crystal & space group & case & method & remark & result \\
\hline
ScPtSb(110) [F$\bar{4}$3m]/CdF$_2$(110) [Fm$\bar{3}$m] heterostructure & - & - & ML-r²SCAN+rVV10 with HSE06 band edges & - & VBO (ScPtSb relative to CdF$_2$) 5.31 eV \\
Ga$_3$AsO$_2$S(13$\bar{2}$) slab & C2 & from the bulk band edges & ML-r²SCAN+rVV10 & - & ionization energy 6.01 eV \\
Fe$_{15}$Pu$_3$Y$_4$CaO$_{28}$ & C2/c & - & ML-r²SCAN+U & - & estimated electronic band gap 0.87 eV \\
mercury indium selenide (HgIn$_2$Se$_4$) & I$\bar{4}$ & (102) surface plane & an ML model of the study of adsorption in HSE06+D4 (starting from r²SCAN+rVV10's structures) & - & S adsorption energy (HSE06+D4) 0.36 eV \\
Mo$_3$LiK$_3$Se$_5$ & P$\bar{1}$ & - & ML-r²SCAN+rVV10 & without LO-TO splitting & highest phonon wavenumber at q = 0 (without LO–TO splitting) 366 cm-1 \\
amorphous Si76Ga13Al11 oxynitride with 60% N & - & - & ML-r²SCAN+rVV10 & a learned potential made the glass & density (d) 3.12 g/cc \\
Nb$_7$ZrHgAg$_7$O$_{24}$ & Ibam & - & ML-r²SCANh & - & static k value 78 \\
Sr$_2$RaS$_3$ & P$\bar{3}$m1 & interstitial H atom, defect formation energy minimized over growth conditions & ML-r²SCAN+rVV10 with HSE06 band edges & further charges may be stable & defect formation energy E^f for a mid-gap Fermi level 1.44 eV \\